Properties predicted by machine learning (not first-principles results).

formula  symmetry  theory  energy difference between the first and second conduction bands [eV]
CsK2Ag3Sb2  R-3m  ML-r2SCAN+rVV10  0.7
Ge8H10N4  Fmm2  ML-r2SCAN+rVV10  0.4
Sr2Mg2Sb3  C2/m  ML-r2SCAN+rVV10  0.4
Rb2Zn2Be2Si3O11  P-1  ML-r2SCAN  1.7
BaBe2O4  I41/a  ML-r2SCAN  0.1
Pr3N3H3F3  R-3c  ML-r2SCAN+rVV10  1.1
K2Na4Be2S5  P42/mnm  ML-r2SCAN  0.6
Ba3SnTeO4  Cmcm  ML-r2SCAN+rVV10  0.6
InGaWO6  P-31c  ML-r2SCAN  0.1
Cs3AgF6  I4/mmm  ML-r2SCAN  1.3
K4Re2OCl10  I4/mmm  ML-r2SCAN+rVV10  0.0
SbTeSe4  P-1  ML-r2SCAN+rVV10  0.4